Surrogate-model predictions for known or invented materials.

1. SnH2IrPdPt [P4/mmm]: ML-r2SCAN+rVV10 formation energy -0.1 eV per atom
2. BaO2(001) with a MoC(10-10) overlayer: ML-r2SCAN+rVV10 (remark: this method failed a lab check) ideal work of separation 0.8 J/m^2
3. crystalline Mo3Zn on a-ZrO2, with 2 O/nm² at the interface: ML-r²SCAN (remark: a learned potential made the glass; this method failed a lab check) EWF 4.1 eV
4. AgB2S4O16 [P-1], neutral O-site vacancy, O-rich regime: ML-r²SCAN defect formation energy 1.3 eV
5. amorphous Al42Ta29Sb29 oxide: ML-r²SCAN (remark: a learned potential made the glass) energy of formation per atom -2.7 eV per atom
6. Td-MoTe2/1L-PtSe2: ML-r2SCAN+rVV10 with HSE06 band edges (remark: this method failed a lab check) n-type SBH 0.8 eV
7. Sr0.5Pb0.5Ti0.75Ge0.25O3/PbZr0.75Ti0.25O3 heterojunction, coherently strained to (001)-oriented BiAlO3: an ML model of a dielectric-dependent hybrid + spin-orbit coupling (remark: this method failed a lab check) conduction band step from Sr0.5Pb0.5Ti0.75Ge0.25O3 to PbZr0.75Ti0.25O3 0.4 eV
8. Ge(111) with an As2Te3(001) overlayer, coincidence cell 2: ML-r2SCAN+rVV10 (remark: this method failed a lab check) ideal work of separation 1.0 J/m^2
9. amorphous hafnium scandium lutetium oxide (Sc/(Hf+Sc+Lu) = 0.18, Lu/(Hf+Sc+Lu) = 0.06): ML-r2SCAN with HSE06's shift (remark: a learned potential made the glass; this method failed a lab check) predicted Tauc-plot optical bandgap 5.5 eV
10. SnBeSr2O5 [Cmc21]: ML-r²SCAN high-frequency dielectric constant ε_∞ 3.6
11. HoS(100) on ZnSe(111)A, coincidence cell 2: ML-r2SCAN+rVV10 with HSE06 band edges (remark: this method failed a lab check; 4f levels left out) n-type SBH 0.2 eV
12. amorphous YTaOx (Y:Ta = 55:45): ML-r2SCAN+rVV10 (remark: a learned potential made the glass) dens. 6.8 g/cc